Values estimated by a neural network for real and hypothetical materials (not simulated directly).

With ML-r²SCAN+rVV10, we obtain for the (100) surface of ZnAl2Se4 (space group I-4) a VBM depth below vacuum of 6.11 eV. Calculations on Cs2SiF6(0001) surface (space group P-3m1) with ML-r²SCAN+rVV10 yield a VBM depth below vacuum of 7.71 eV.